| formula | space group | functional | free-carrier plasma frequency [eV] |
|---|---|---|---|
| Sr3NiGa3Ge2 | P-62m | ML-DFT (r2SCAN) | 3.2 |
| Mg3Ni4P4 | P21 | ML-DFT (r2SCAN) | 2.2 |
| MgPt2Al2 | P4/mbm | ML-DFT (r2SCAN) | 5.5 |
| Ca3Ag7As4 | C2/m | ML-DFT (r2SCAN) | 2.2 |
| Hf6Al3Ga2Os | P4/mbm | ML-DFT (r2SCAN) | 2.4 |
| La16Th21Co3 | Imm2 | ML-DFT (r2SCAN) | 2.2 |
| Er5CrBiPt6 | P3m1 | ML-DFT (r2SCAN) | 2.5 |
| Sr3PtIr3 | Cmcm | ML-DFT (r2SCAN) | 2.9 |
| Sr3Ge4In4 | Immm | ML-DFT (r2SCAN) | 3.5 |
| VWMn4 | F-43m | ML-DFT (r2SCAN) | 2.0 |
| PdNi2Al4 | I4/mmm | ML-DFT (r2SCAN) | 6.0 |
| CaCu9Nb4 | I4/mcm | ML-DFT (r2SCAN) | 2.7 |